Predictions of a model fitted to DFT for real and hypothetical materials (not simulated directly).

elemental ruthenium (space group No. 194), isolated Sc solute atom by ML-r2SCAN → heat of solution with respect to the pure elemental solute -0.1 eV
body-centered cubic molybdenum, isolated Ag solute atom by ML-r2SCAN → heat of solution with respect to the pure elemental solute 2.0 eV